Compound & Theory & Remark & Formation energy E$_f$ [eV atom⁻¹] \\
\hline
non-crystalline Si$_{0.37}$Zr$_{0.28}$Ti$_{0.23}$Mg$_{0.12}$O$_{0.999}$N$_{0.587}$ & ML-r²SCAN+rVV10 & a learned potential made the glass & -2.52 \\
non-crystalline Si$_{0.71}$Zr$_{0.29}$O$_{0.396}$N$_{1.07}$ & ML-r²SCAN+rVV10 & a learned potential made the glass & -1.71 \\
non-crystalline In$_6$Te$_{75}$Si$_{19}$ & ML-r²SCAN+rVV10 & a learned potential made the glass & -0.01 \\
amorphous Mg70Si25P5 oxide & ML-r²SCAN+rVV10 & a learned potential made the glass & -2.97 \\
non-crystalline Si$_{0.94}$Na$_{0.06}$O$_{0.858}$N$_{0.702}$ & ML-r²SCAN+rVV10 & a learned potential made the glass & -1.99 \\
non-crystalline Zr$_{0.84}$Na$_{0.14}$Sc$_{0.02}$O$_{0.985}$N$_{0.53}$ & ML-r²SCAN+rVV10 & a learned potential made the glass & -2.81 \\
a-Ti$_{54}$Ca$_{29}$La$_{14}$W$_3$ & ML-r²SCAN & a learned potential made the glass & 0.29 \\
a-Co$_{83}$Ti$_{10}$Ga$_7$ & ML-r²SCAN & a learned potential made the glass & 0.00 \\
non-crystalline Si$_{0.86}$Al$_{0.14}$O$_{0.772}$N$_{0.772}$ & ML-r²SCAN+rVV10 & a learned potential made the glass & -1.94 \\
amorphous Bi67N23La10 oxide & ML-r²SCAN+rVV10 & a learned potential made the glass & -1.54 \\
non-crystalline 35.6Al$_2$O$_3$-34.1ZrO$_2$-12.6Ta$_2$O$_5$-17.8SiO$_2$ (mol%) & ML-r²SCAN+rVV10 & a learned potential made the glass & -3.24 \\
amorphous Zn47Si44W9 oxide & ML-r²SCAN+rVV10 & a learned potential made the glass & -2.36 \\